Approximate values from a learned model for known or invented materials.

Cs2Ba2NpO6 (space group C2/m)
functional: ML-r2SCAN
cohesive energy: 5.2 eV/atom

orthorhombic Cu4AgAl3 (space group Pmma, no. 51)
functional: ML-r2SCAN
cohesive energy: 3.8 eV/atom

orthorhombic Hf3Cr6Si (space group Cmc2_1, no. 36)
functional: ML-r2SCAN
cohesive energy: 4.6 eV/atom

monoclinic Na2Cd(SeO4)2·2H2O (space group P2_1/c, no. 14)
functional: ML-r2SCAN
cohesive energy: 3.6 eV/atom

Mn5RhGa2 (space group P-4m2)
functional: ML-r2SCAN
cohesive energy: 3.7 eV/atom

monoclinic Mg16Cr7SCu24 (space group Pm, no. 6)
functional: ML-r2SCAN
cohesive energy: 3.2 eV/atom

triclinic La11H16Cu3N6OS3 (space group P-1, no. 2)
functional: ML-r²SCAN+rVV10
cohesive energy: 4.7 eV/atom

orthorhombic GaMgPt2 (space group Pmmm, no. 47)
functional: ML-r2SCAN
cohesive energy: 4.8 eV/atom

In4GaCl5 (space group I4)
functional: ML-r²SCAN+rVV10
cohesive energy: 3.0 eV/atom

orthorhombic RhPd14Sb (space group Amm2, no. 38)
functional: ML-r2SCAN
cohesive energy: 4.2 eV/atom

cubic Mn31Cu (space group Fm-3m, no. 225)
functional: ML-r2SCAN
cohesive energy: 3.2 eV/atom

cubic PtSi64 (space group P-43m, no. 215)
functional: ML-r2SCAN
cohesive energy: 4.7 eV/atom

InSe2 (space group P2/c)
functional: ML-r2SCAN
cohesive energy: 3.0 eV/atom

monoclinic IrPd8Pt2 (space group C2/m, no. 12)
functional: ML-r2SCAN
cohesive energy: 4.6 eV/atom

monoclinic Ba5La9Mo2N6O12 (space group C2/m, no. 12)
functional: ML-r2SCAN
cohesive energy: 6.0 eV/atom

trigonal CaIr3Zn2P2 (space group P-3m1, no. 164)
functional: ML-r2SCAN
cohesive energy: 4.7 eV/atom